| formula | space group | theory | elastic constant (C33) [GPa] |
|---|---|---|---|
| CrGaPt₃Rh₃ | #123 | ML-r2SCAN meta-GGA | 326 |